These calculated values have been blurred a little, so none is exact.

For a Si-on-Hf substitution in hafnium oxide (Pca21), the (+/0) thermodynamic transition level above the valence band edge at the approximate r2SCAN meta-GGA level of theory is about 0.4 eV.
The approximate HSE06 hybrid DFT prediction for the (+/0) thermodynamic transition level above the valence band edge of the Fe–Mg complex (Fe_Ga–Mg_Ga) in monoclinic gallium oxide is about 0.74 eV.
When F on O's site next to P on Si's site in Si2N2O (Cmc21) is treated with approximate HSE06 hybrid DFT, the (+/0) thermodynamic transition level above the valence band edge is about 2.44 eV.
Going by approximate r2SCAN meta-GGA, the (6+/5+) thermodynamic transition level above the valence band edge for the Ge–N complex (Ge_La–N_O) in hexagonal lanthanum oxide (remark: Ge_La–N_O(+6) may not be converged; Ge_La–N_O(+5) may not be converged) should be about 0.58 eV.
Estimated (+/-) thermodynamic transition level above the valence band edge for the Hf–O complex (Hf_In–O_i) in c-indium oxide (approximate PBE0): 2.78 eV.
Modelling the Mg–Mo complex (Mg_In–Mo_In) in bixbyite indium oxide (Ia-3) (remark: at or just beyond a band edge in HSE06) with approximate PBE0, one finds that the (+/0) thermodynamic transition level above the valence band edge is 3.6 eV.
Here the (2-/3-) thermodynamic transition level above the valence band edge for the P–vacancy complex (P_Si–Va_Si) in β-silicon nitride (remark: the host may rearrange around P_Si–v_Si(-2); P_Si–v_Si can rearrange into a lower defect) is given by approximate PBE0 as about 2.98 eV.
In the case of Ba on Hf's site next to Si on Hf's site in monoclinic HfO2 (P21/c) (remark: the host may rearrange around Ba_Hf–Si_Hf(0)), the (0/2-) thermodynamic transition level above the valence band edge from approximate HSE06 hybrid DFT is 2.26 eV.
This section concerns C on O's site next to Ca on Hf's site in monoclinic HfO2 (P21/c), whose (-/3-) thermodynamic transition level above the valence band edge in approximate HSE06 hybrid DFT is 3.60 eV.
